According to ML-r2SCAN+rVV10, Y₇TeSeCl₂O₇F(3 3 -1) surface [C2/m] has an ionization energy of 4.55 eV.